Learned estimates of DFT results for real and hypothetical materials

When amorphous Si63Hf20Ca17 oxynitride with 26% N is calculated with ML-r2SCAN (remark: a learned potential made the glass), the ε(0) is 9.3. We ran ML-r2SCAN on rhombohedral Na₁₆Hf₁₅FO₅₆ (space group R3̄m) and found that its E_f is -2.52 eV per atom. When monoclinic ordered SrSn₀.₅Ge₀.₅Te₂ (space group P2/m) is calculated with ML-r2SCAN, the estimated band gap E_g is 1.55 eV. When C2/c Nb2O5(001) on Fm-3m Mg2Sn(110), fit 3 is calculated with ML-r2SCAN+rVV10 with HSE06 band edges, the valence band offset of Nb₂O₅ with respect to Mg₂Sn is -4.04 eV. We ran ML-r2SCAN on orthorhombic Rb₃U₆Tl₇O₂₄ (space group Cmme) and found that its static relative permittivity is 23.2. When Cs3Cu2PaO6 (space group Cmce) is calculated with ML-r2SCAN+U, the CBM effective mass is 7.3 m_e. We ran ML-r2SCAN on the (110) surface of VGe2Be (space group Fm-3m) and found that its C adsorption energy (r2SCAN) is 2.59 eV. We ran ML-r2SCAN on the HfY/a-ZrO₂ interface (remark: a learned potential made the glass) and found that its work of separation W_sep without relaxation is 4.41 J m-2. We ran ML-HSE06 on the (201) surface of tetragonal Sr₂MgZr₂O₇ (space group P4̄2₁m) (from the bulk band edges) and found that its ionization potential (IP) is 6.50 eV. When antisite lithium on the indium sublattice (Li_In) in monoclinic Li₂InRhO₄ (space group P2/m) is calculated with ML-r2SCAN with HSE06 band edges (remark: further charges may be stable), the (0/+) charge transition level above the VBM is 0.49 eV. When tetragonal Ca₂ReAgC (space group P4/mmm) is calculated with ML-HSE06, the estimated band gap E_g is 0.00 eV. We ran ML-r2SCAN+rVV10 on Pd(111)/Mo-terminated MoB₂(0001) (remark: this method failed a lab check) and found that its ideal work of separation is 5.12 J m-2. We ran ML-r2SCAN on the (112̄3) surface of rhombohedral Si₈H₆C₄S₃N₃ (space group R32) (from the bulk band edges) and found that its ionization potential (IP) is 5.97 eV. We ran ML-PBEsol on the (001) surface of triclinic Zn₂(BO₃)Br (space group P1̄) and found that its ionization potential (IP) is 7.28 eV. We ran ML-r2SCAN+rVV10 on orthorhombic H₆Si₂O (space group P2₁2₁2₁) and found that its CBM effective mass is 1.10 m_e. We ran ML-r2SCAN+rVV10 on P63/mmc V2AlC(0001) on Fm-3m PbS(100) (remark: this method failed a lab check) and found that its ideal work of separation is 3.04 J m-2.